Calculated results with some random noise added

approximate HSE06 hybrid DFT predicts that Be incorporated on the Ga sublattice neighboring F incorporated on the N sublattice in wurtzite GaN has an E<sub>b</sub> (Be<sub>Ga</sub>′ + F<sub>N</sub><sup>×</sup> → (Be<sub>Ga</sub>-F<sub>N</sub>)′, energy released on pairing) of 0.61 eV. approximate HSE06 hybrid DFT gives C on a lattice site neighboring In on a lattice site in diamond cubic Si (space group Fd-3m, no. 227) an E<sub>b</sub> (C<sub>Si</sub><sup>×</sup> + In<sub>Si</sub><sup>×</sup> → (C<sub>Si</sub>-In<sub>Si</sub>)<sup>×</sup>, energy released on pairing) of 0.72 eV.